Approximate values: calculated results with some random noise added.

For reference, the approximate r2SCAN partition energy in Si0.5Ge0.5 relative to Si for Bi in place of Ge or Si at the interface of Si0.5Ge0.5 on Si(111) (1.95×10¹⁴ per cm²) (remark: the alloy is an ordered stand-in) is 0.0 eV.
As for the Si(La)–Zr(La) center in hexagonal La2O3 (P-3m1, no. 164), the binding energy Eb (Si(La)[+] + Zr(La)[+] ⇌ (Si(La)–Zr(La))[2+], energy released on pairing) with approximate PBE0 comes out at 0.2 eV.
Property: (2-/3-) triple acceptor level below the conduction band; system: C on N's site next to a vacancy of O in Si2N2O (Cmc21) (remark: at or just beyond a band edge in HSE06); approximate PBE0 value: 0.1 eV.
Checked the approximate r²SCAN with HSE06 band edges hole Schottky barrier for Sc3RuC4 on Si(001) (remark: this method failed its lab check) and got about 1.44 eV.
Next is the Al(C)–C(i) center in cubic diamond (C), where approximate r2SCAN puts the binding energy Eb (Al(C)[-] + C(i)[-] ⇌ (Al(C)–C(i))[2-], energy released on pairing) at 1.46 eV.
For the Ge/Si(110) interface, the VBO (Ge relative to Si) at the approximate HSE06 level of theory is about 1.04 eV.
In approximate HSE06 + spin-orbit coupling, the impurity segregation energy from the bulk associated with substitutional Sn on Si site 1 of plane 2, with 4 Si nearest neighbors, in sample 2 of an amorphous Mo0.33Si0.67 contact to Si is about -0.06 eV.
Applied to the N(O)–F(i) center in monoclinic ZrO2 (remark: N_O–F_i(+4) can rearrange into a lower defect; the host may rearrange around N_O–F_i(+4); N_O–F_i can rearrange into a lower defect), approximate HSE06 gives the metastable (5+/4+) transition level below the conduction band as about 4.9 eV.
The entry for a Σ11(113) grain boundary in Rh with P in hole 1 records the approximate r2SCAN segregation energy normalized by the number of defects as -1.21 eV.
Entry for the Al(Zr) defect in monoclinic ZrO2 (P21/c, no. 14): approximate PBE0 (0/-) acceptor level above the valence band = 0.8 eV.
Turning to vanadium in Ru at 800 K, the approximate r2SCAN GB segregation energy at the energetically preferred site amounts to about -0.3 eV.
With the approximate r2SCAN functional, the partitioning energy (bulk Al0.25Ga0.75N minus bulk GaN) for Ge in place of Al or Ga at the interface of Al0.25Ga0.75N on GaN(0001) (2.85×10¹⁴ per cm²) works out to 0.09 eV.
The approximate HSE06 data give the energy at the As site in bulk In0.5Al0.5As relative to the main interface site for interfacial As-site S in the In0.5Al0.5As/In0.5Ga0.5As(001) heterostructure (at a coverage of 1.44 × 10¹⁴ atoms cm⁻²) as 0.06 eV.
Within the approximate r2SCAN approximation, the upper limit of the migration energy for three-dimensional diffusion for V(Ta)-mediated Pd(Ta) diffusion in WC-type TaN takes the value 3.69 eV.
